Estimates for ideal, clean interfaces

Q: What does ML-estimated r2SCAN+rVV10 give for the Zn(0001)/YVO4(110) interface (remark: this method failed a lab check: a work of adhesion's change between two substrates)?
A: The work of separation is 0.43 J/m^2.

Task: estimate the ML-estimated r2SCAN+rVV10 result for a film of Sm(0001) on YCu5(10-10).
Answer: work of separation 2.66 J/m^2

Task: estimate the ML-estimated r2SCAN+rVV10 result for a film of ZnCN2(110) on WS2(0001).
Answer: work of separation 0.29 J/m^2

Task: estimate the ML-estimated r2SCAN+rVV10 result for Pm-3m NbO(110) on P-3m1 MgI2(0001) (remark: this method failed a lab check: work of separation).
Answer: work of separation 0.42 J/m^2

Task: estimate the ML-estimated r2SCAN+rVV10 result for a film of LaGaO3(100) on AlSb(110).
Answer: work of separation 1.18 J/m^2

Task: estimate the ML-estimated r2SCAN+rVV10 result for a film of LiZnN(100) on Ba2ZrS4(001).
Answer: work of separation 0.83 J/m^2

Task: estimate the ML-estimated r2SCAN+rVV10 result for a film of VTc(100) on Cu(100).
Answer: work of separation 3.46 J/m^2

Q: What does ML-estimated r2SCAN+rVV10 give for a film of NbAs(001) on AgCl(100) (remark: this method failed a lab check: work of separation)?
A: The work of separation is 1.96 J/m^2.

Task: estimate the ML-estimated r2SCAN+rVV10 result for a film of β-Co(110) on ZrS(001).
Answer: work of separation 2.17 J/m^2

Task: estimate the ML-estimated r2SCAN+rVV10 result for a film of ZrSi(010) on NbIr(110).
Answer: work of separation 4.07 J/m^2

Q: What does ML-estimated r2SCAN+rVV10 give for P-6m2 WC(10-10) on Pnnm In4Se3(010) (remark: this method failed a lab check: work of separation)?
A: The work of separation is 0.74 J/m^2.

Q: What does ML-estimated r2SCAN+rVV10 give for a film of Ni2Si(001) on Ca2Si(011) (remark: this method failed a lab check: work of separation)?
A: The work of separation is 2.69 J/m^2.